These calculated values have been blurred a little, so none is exact

{"compound": "rock-salt MgO", "system": "C(O) diffusing via V(O) carrying total charge -2", "method": "approximate r2SCAN", "kinetic barrier to long-range diffusion (in all three dimensions) [eV]": 4.67}
{"compound": "AlN", "space_group": "P63mc", "system": "Mn interstitial [+2], wurtzite, unpaired electrons: 5", "method": "approximate r2SCAN", "migration energy (within the (0 0 1) plane) [eV]": 1.17}
{"compound": "C", "space_group": "Fd-3m", "system": "-1 state of As on the C site paired with a C vacancy, diamond-cubic", "method": "approximate r2SCAN", "remark": "r2SCAN's barrier changed by -0.77 eV from the smaller supercell to the larger, so it may not be converged in the cell's size", "activation energy for migration (in all three dimensions) [eV]": 8.28}
{"compound": "zinc-blende BAs", "system": "vacancy-assisted Si on B sites (with V_B) carrying total charge -2", "method": "approximate r2SCAN", "migration barrier (in all three dimensions) [eV]": 3.64}
{"compound": "GaN", "space_group": "P63mc", "system": "+2 state of Fe_i, wurtzite, unpaired electrons: 4", "method": "approximate HSE06", "long-range migration barrier (within the (0 0 1) plane) [eV]": 0.67}
{"compound": "silicon", "system": "Ru on interstitial sites in charge state 0, unpaired electrons: 2", "method": "approximate HSE06", "remark": "By the program's test, r2SCAN's top is a crossing of two electronic states, and not a smooth saddle", "migration barrier (in all three dimensions) [eV]": 0.64}
{"compound": "Y3Al5O12", "space_group": "Ia-3d", "system": "+1 state of K(i), garnet", "method": "approximate r2SCAN", "remark": "1 of the search's elastic bands or relaxations gave no result, which could hide a lower path", "migration enthalpy (in all three dimensions) [eV]": 1.34}
{"compound": "SiC", "space_group": "P63mc", "system": "vanadium migration by the interstitial mechanism, 4H, charge +2, unpaired electrons: 3", "method": "approximate HSE06 hybrid DFT", "migration barrier in the (0 0 1) plane [eV]": 3.54}
{"compound": "Sc2O3", "system": "Hf atom at an interstitial site in charge state +2, bixbyite, unpaired electrons: 2", "method": "approximate HSE06", "migration energy (in all three dimensions) [eV]": 2.06}
{"compound": "zinc-blende ZnTe", "system": "Si_int in the 0 charge state", "method": "approximate r2SCAN", "activation energy for migration (in all three dimensions) [eV]": 1.15}
{"compound": "ZrO2", "system": "Hf_i [+2], monoclinic", "method": "approximate r2SCAN", "diffusion barrier (along [1 0 0]) [eV]": 2.07}
{"compound": "AlAs", "space_group": "F-43m", "system": "calcium migration by the interstitial mechanism, zinc-blende, charge +2", "method": "approximate HSE06", "migration enthalpy (in all three dimensions) [eV]": 1.52}
{"compound": "fcc Pt", "system": "mobile interstitial C", "method": "approximate r2SCAN", "migration barrier (in all three dimensions) [eV]": 0.86}
{"compound": "Si2N2O", "system": "Mo_int^+2, orthorhombic, unpaired electrons: 4", "method": "approximate r2SCAN", "migration barrier (along [0 0 1]) [eV]": 0.38}
{"compound": "ZnSe", "space_group": "F-43m", "system": "Si substituting Zn and migrating via a Zn vacancy in charge state 0, zinc-blende", "method": "approximate HSE06", "hopping barrier for long-range diffusion (in all three dimensions) [eV]": 2.86}
{"compound": "GeO2", "system": "Na on interstitial sites carrying total charge +1, α-quartz", "method": "approximate HSE06", "remark": "1 of the search's elastic bands or relaxations gave no result, which could hide a lower path", "hopping barrier for long-range diffusion (along [0 0 1]) [eV]": 0}
{"compound": "CdTe", "system": "Cl on interstitial sites in the -1 charge state, zinc-blende", "method": "approximate r2SCAN", "rate-limiting migration barrier (in all three dimensions) [eV]": 0.84}
{"compound": "cuprite Cu2O", "system": "+1 state of P atom at an interstitial site", "method": "approximate HSE06", "remark": "At the highest saddle the closed shell isn't the lowest electronic state", "migration barrier (in all three dimensions) [eV]": 1.55}
{"compound": "α-quartz SiO2", "system": "Ge atom at an interstitial site [0]", "method": "approximate r2SCAN", "remark": "r2SCAN's barrier changed by +0.38 eV from the smaller supercell to the larger, so it may not be converged in the cell's size; The lowest form's or the saddle's largest moves, in the smaller cell and then in HSE06, add up to over 0.8 Å, so HSE06's value is less sure", "migration barrier (along [0 0 1]) [eV]": 0.94}
{"compound": "wurtzite ZnO", "system": "mobile interstitial S with charge 0", "method": "approximate HSE06", "rate-limiting migration barrier (in all three dimensions) [eV]": 0.9}
{"compound": "rutile TiO2", "system": "Y_Ti bound to a nearest-neighbour Ti vacancy carrying total charge -5", "method": "approximate r2SCAN", "remark": "The guest and the vacancy have formal charges of one sign, so they may repel, and be kept together only by the definition", "migration energy (along [0 0 1]) [eV]": 2.49}
{"compound": "zircon, ZrSiO4", "system": "interstitially diffusing Mg in charge state +2", "method": "approximate r2SCAN", "migration barrier (along [0 0 1]) [eV]": 0.5}
{"compound": "Y2O3", "system": "C_O + V_O complex carrying total charge -2, bixbyite", "method": "approximate HSE06", "remark": "At the highest saddle the closed shell isn't the lowest electronic state", "diffusion barrier (in all three dimensions) [eV]": 3.01}
{"compound": "SiGe", "space_group": "F-43m", "system": "interstitial bromine diffusion, ordered zinc-blende, charge -1", "method": "approximate HSE06", "migration enthalpy (in all three dimensions) [eV]": 1.58}